Crystal & Symmetry & Method & Cohesive energy [eV atom⁻¹] \\
\hline
Bi3CeK3S8 & No. 1 & ML-r2SCAN+rVV10 & 3.8 \\